Surrogate-model predictions for materials that may not exist:

When Hf2Mg3In8Ag5 (P4/mmm) is calculated with ML-r²SCAN, the cohesive energy is 2.94 eV/atom.
When Sr3Bi4Sn4 (P-3) is calculated with ML-r²SCAN, the cohesive energy is 3.04 eV/atom.